Estimated by a model fitted to DFT

1. wurtzite GaN [P63mc], Si on Ga's site next to interstitial Li: surrogate HSE06 hybrid DFT complex binding energy (energy released on pairing) for (Si_Ga-Li_i)²⁺ from Si_Ga¹⁺ + Li_i¹⁺ -0.5 eV
2. theta-Al2O3, (Mg_Al + Ni_Al) complex: ML-HSE06 hybrid DFT (remark: shallow levels aren't counted) charge-state transition level (0/1-) referenced to the VBM 1.21 eV
3. 4H-SiC [P6_3mc, No. 186], (Sb_Si + Te_C) complex: ML-HSE06 hybrid DFT complex binding energy (energy released on pairing) for (Sb_Si-Te_C)⁰ from Sb_Si¹⁺ + Te_C⁰ + e⁻ 0.11 eV
4. cuprite (Cu2O), (Na_Cu + Y_Cu) complex: ML-estimated HSE06 hybrid DFT complex binding energy (energy released on pairing) for (Na_Cu-Y_Cu)¹⁺ from Na_Cu⁰ + Y_Cu¹⁺ 0.18 eV
5. wurtzite AlN, (Ag_Al + Fe_i) complex: surrogate HSE06 hybrid DFT complex binding energy (energy released on pairing) for neutral pair from neutral constituents 4.4 eV
6. wurtzite ZnO [P63mc], Ag on Zn's site next to Ta on Zn's site: estimated HSE06 hybrid DFT (remark: shallow levels aren't counted) charge-state transition level (2+/1+) referenced to the VBM 2.15 eV
7. diamond cubic Si [Fd-3m, No. 227], (Ag_Si + S_Si) complex: ML-predicted HSE06 hybrid DFT complex binding energy (energy released on pairing) for Fermi energy at the conduction band edge 2.25 eV
8. fluorite CaF2, (O_F + P_F) complex: ML-HSE06 hybrid DFT complex binding energy (energy released on pairing) for (O_F-P_F)³⁺ from O_F⁰ + P_F³⁺ 3.65 eV
9. alpha-quartz GeO2 [P3_121, No. 152], (Fe_Ge + Cr_i) complex: ML-HSE06 hybrid DFT complex binding energy (energy released on pairing) for neutral pair from neutral constituents 2.99 eV
10. HfO2 [Pca21], Lu on Hf's site next to N on O's site: surrogate HSE06 hybrid DFT complex binding energy (energy released on pairing) for Fermi level at the host's own trapped hole's level 0.33 eV
11. rhombohedral AlLaO3 [R-3c, No. 167], (As_La + Va_La) complex: estimated HSE06 hybrid DFT complex binding energy (energy released on pairing) for (As_La-Va_La)¹⁺ from As_La²⁺ + Va_La¹⁻ 0.96 eV
12. zinc-blende GaP [F-43m, No. 216], N_i migration, q=+1: ML-estimated HSE06 hybrid DFT migration barrier 1.6 eV